Learned estimates of DFT results for possibly hypothetical materials (not calculations)

At the ML-r2SCAN level, rhombohedral FOSm shows an ε(0) of 12.2.
According to ML-r²SCAN and r²SCAN+rVV10, CsNaSe₃Ti (Cmcm, no. 63) has an ε(0) of 13.2.
According to ML-r2SCAN, Co₂Na₇O₆Rb (P4₂/nmc, no. 137) has an ε(0) of 10.4.
According to ML-r²SCAN and HSE06, Nd4MnOTe6 (P63mc) has an ε(0) of 22.3.
At the ML-r²SCAN+U, with HSE06's ε∞ level, BaCoGe₂O₇Sr (P4̄2₁m, no. 113) shows an ε(0) of 9.5.
According to ML-r²SCAN and r²SCAN+rVV10, CaHgTe2 (Pmn21) has an ε(0) of 15.6.
According to ML-r2SCAN, BInO₄Zn (R3, no. 146) has an ε(0) of 8.6.
According to ML-r²SCAN and HSE06, TeMo2Cl6O6 (C2/m) has an ε(0) of 9.2.
At the ML-r2SCAN level, Lu₂O₅SrZn (P1̄, no. 2) shows an ε(0) of 17.4.
According to ML-HSE06, Li₃O₂₀Sc₃V₆ (P1̄, no. 2) has an ε(0) of 14.0.
According to ML-r²SCAN+U+rVV10, with HSE06's ε∞, LaAgMo2O8 (P-3m1) has an ε(0) of 9.8.
At the ML-r²SCAN+U and HSE06 level, CoO₆Sc₂Sn (P2₁/c, no. 14) shows an ε(0) of 21.0.
According to ML-r²SCAN+U and HSE06, Ba₃Gd₁₀Mg₆Mo₄O₃₆ (Pm, no. 6) has an ε(0) of 24.0.
According to ML-r²SCAN and PBEsol+U, SrGe2O5 (Pnma) has an ε(0) of 9.0.
According to ML-r²SCANh, C₆Si₇ (P222₁, no. 17) has an ε(0) of 10.8.
At the ML-r²SCAN+U and PBEsol+U level, CuNiSnO4 (C2/c) shows an ε(0) of 11.4.
According to ML-r²SCAN and r²SCAN+rVV10, CsLiHfTe3 (Cmcm) has an ε(0) of 26.6.
According to ML-r²SCAN and HSE06, B₂BaNaO₆Sc (R3̄, no. 148) has an ε(0) of 11.4.
At the ML-PBEsol+U level, Cl₃FV₂ (Pmn2₁, no. 31) shows an ε(0) of 4.96.
At the ML-r2SCAN level, CdLiSb (P6₃mc, no. 186) shows an ε(0) of 26.7.
At the ML-r²SCANh level, BaErGa3SiO3N4 (P63mc) shows an ε(0) of 13.6.
At the ML-r²SCAN and PBEsol+U level, Mn3MoO6 (P21/c) shows an ε(0) of 52.0.
At the ML-r²SCANh level, Er₂Hg₁₀S₂₉Sn₁₅ (I4̄, no. 82) shows an ε(0) of 31.7.
According to ML-HSE06, BaGdInO₄ (Pca2₁, no. 29) has an ε(0) of 18.6.
At the ML-r²SCAN and r²SCAN+rVV10 level, Br₆HfK₂ (P2₁/c, no. 14) shows an ε(0) of 6.7.
At the ML-r²SCAN+U and HSE06 level, V3Ga9CuPtO21 (Cm) shows an ε(0) of 14.5.
According to ML-r2SCAN, AuCaF₆ (P1̄, no. 2) has an ε(0) of 7.8.
According to ML-r²SCAN and r²SCAN+rVV10, Y2Bi4S9 (P-3c1) has an ε(0) of 35.2.
According to ML-r²SCAN and r²SCAN+rVV10, CsErS₄Si (P2₁2₁2₁, no. 19) has an ε(0) of 8.8.
At the ML-r2SCAN level, LaO₁₄P₅ (P2₁/c, no. 14) shows an ε(0) of 6.17.
According to ML-HSEsol, AcLaS₄ (Cm, no. 8) has an ε(0) of 13.1.
According to ML-r²SCAN+U and HSE06, F₅Li₂ (C2/c, no. 15) has an ε(0) of 11.0.